Estimates, from a fitted model

For each compound: ML-estimated formation enthalpy per atom [eV/atom]; ML-estimated room-temperature thermal conductivity [W m⁻¹ K⁻¹]; ML-estimated Debye temperature [kelvins]; ML-estimated Young's modulus [GPa]; ML-estimated hardness [HV]
ZrSb, -0.90 10.4 300 140 450
Ge3Na2O7 (P2_1/m), -2.06 5.1 510 128 580
PtP3, -0.57 23.0 440 227 1200
Ca(PCl6)2, -1.16 0.97 180 13.6 90
Yb2CrP2, -1.15 2.43 260 104 508
SnCl, -0.78 4.79 160 23.5 58
KSi3, -0.07 5.7 380 57 370
YNbO2F4, -3.67 1.92 370 100 480